Formula  Space group  Case  Theory  Energy to exchange two nearby atoms [eV]
HgCd7Se8  F-43m  Cd and Hg on each other's sites, charge: 0  ML-r2SCAN+rVV10  -0.03
trigonal samarium beryllium iron sulfide SmBe15FeS18  P3m1, No. 156  Be and Fe on each other's sites, charge: 0  ML-DFT (r2SCAN)  0.03
LaRh3SiB  Cmcm  Rh and Si on each other's sites, charge: 0  ML-DFT (r2SCAN)  2.72
monoclinic antimony triselenide  P2_1/c, No. 14  Sb and Se on each other's sites, charge: 0  ML-r2SCAN+rVV10  1.68